Surrogate-model predictions

sapphire (aluminium oxide), C–O defect pair (C<sub>O</sub>–O<sub>Al</sub>)
functional: ML-HSE06 hybrid DFT
remark: shallow levels aren't counted
transition level above valence band (0/-1): 4.25 eV

hafnium dioxide (Pca2<sub>1</sub>), B–H defect pair (B<sub>Hf</sub>–H<sub>i</sub>)
functional: surrogate HSE06 hybrid DFT
remark: shallow levels aren't counted
transition level above valence band (0/-2): 4.24 eV

beta-gallia, Ti–Cr defect pair (Ti<sub>Ga</sub>–Cr<sub>i</sub>)
functional: ML-HSE06 hybrid DFT
remark: shallow levels aren't counted
transition level above valence band (+2/+1): 2.94 eV

boron nitride (F-43m), Al–Zr defect pair (Al<sub>B</sub>–Zr<sub>B</sub>)
functional: surrogate HSE06 hybrid DFT
remark: shallow levels aren't counted
transition level above valence band (0/-1): 4.98 eV